# Learned estimates of DFT results for real and hypothetical materials (not simulated directly)

Compound	Symmetry	Case	Theory	Remark	Result
amorphous TiO₂-TeO₂-La₂O₃-Y₂O₃ (37.1 mol% TeO₂, 7.3 mol% La₂O₃ and 5.1 mol% Y₂O₃, balance TiO₂)	-	-	an ML model of a learned potential	-	ρ_mass 4.87 g/cm^3
ZrB12 on CdS(0001)	-	-	ML-r²SCAN with HSE06 band edges	this method failed a lab check	electron barrier height -0.16 eV
Zn(0001)/Sr-terminated SrSnO₃(010)	-	-	ML-r²SCAN+rVV10 with HSE06 band edges	-	electron barrier height 0.42 eV
LaYSiGe₂Rh	P4/nmm	-	ML-r2SCAN	-	predicted bandgap 0.00 eV
CaAg₂TeMoO₅	P6₃mc	-	ML-r2SCAN	-	electronic dielectric permittivity εel (r2SCAN meta-GGA) 5.90
K2Li4Be2O5	P42/mnm	interstitial Be	ML-r²SCAN with HSE06 band edges	further charges may be stable	(+1/0) defect level above the top of the valence band 4.81 eV
amorphous Al₀.₄₂Ba₀.₃Si₀.₂₈OxNy (N/(N+O) = 0.38)	-	-	ML-r2SCAN	a learned potential made the glass	low-frequency dielectric constant 11.1
Sn	I41/amd	dilute Si solute	ML-r2SCAN	-	solution enthalpy referenced to the pure solute element 0.95 eV